Compound, Space group, Theory, Predicted min. direct gap (incl. SOC) [eV]
AgGa2Te3, C2/m, ML-hybrid DFT (HSE06), 1.40
Ge6H20Br2O9Pt, P-1, ML-r2SCAN+rVV10, 3.06
O-form phosphorus pentoxide, -, ML-hybrid DFT (HSE06), 7.70
KNb2PS10, Pca21, ML-hybrid DFT (HSE06), 2.47
Cd2SrBaSb2F2, P4mm, ML-hybrid DFT (HSE06), 0.75
ScNaSe2, R-3m, ML-hybrid DFT (HSE06), 3.03
Tl2Zr3OF12, R-3m, ML-DFT (r2SCAN), 4.91
CdMgRb4Ge2, C2/m, ML-DFT (r2SCAN), 0.57
Au4Ca8SrBaO16, I4/mmm, ML-DFT (r2SCAN), 1.79
GaBiO3, Pc, ML-GW (G0W0@r2SCAN), 4.26
HfAg2Fr2O4, C222, ML-r2SCAN+rVV10, 2.57
MgLi2Se2, P-3m1, ML-r2SCAN+rVV10, 3.50
Cd4SrSe2O11, P-6, ML-hybrid DFT (HSE06), 2.63
Ti4Ca3BaO12, P4/mmm, ML-hybrid DFT (HSE06), 3.43
Pb6PdBi3In3BaS16, Fmm2, ML-DFT (r2SCAN), 0.87
TiNaKF6, P312, ML-DFT (r2SCAN), 5.65
Mg3Na2Ba9Te13, P3m1, ML-r2SCAN+rVV10, 1.86
C12H12O2S, P1, ML-DFT (r2SCAN), 3.39
SnSr4S5, I4/mmm, ML-hybrid DFT (HSE06), 1.11
Cu12H8Cl2N2Pb, C2/c, ML-hybrid DFT (HSE06), 1.87
HgCu2Ba8Te9, C2, ML-r2SCAN+rVV10, 1.16
Sr2PI, R-3m, ML-r2SCAN+rVV10, 1.92
CsBr2, I4/mmm, ML-r2SCAN+rVV10, 1.98
C6H18At2N2, P2_1/c, ML-r2SCAN+rVV10, 3.29
Cs2Tc3O8(TeO3)2, P-1, ML-DFT (r2SCAN), 0.95
lanarkite-type dilead molybdate, -, ML-hybrid DFT (HSE06), 3.92
WCu2Mn2Ce2O14, P1, ML-DFT (r2SCAN), 0.59
PbSrBa2Se4, P2/m, ML-hybrid DFT (HSE06), 2.52
C2N2Se, P-3m1, ML-DFT (r2SCAN), 3.30
KCsBr2, P4/mmm, ML-hybrid DFT (HSE06), 5.28
Cs2ZnBr4, Pnma, ML-r2SCAN+rVV10, 4.36
strontium gallate, I422, ML-r2SCAN+rVV10, 3.78